These calculated values have been blurred a little, so none is exact

Task: estimate the approximate hybrid DFT (HSE06) result for a complex of tungsten replacing hafnium and magnesium replacing hafnium in m-HfO₂.
Answer: acceptor ionization energy (0/-) 3.07 eV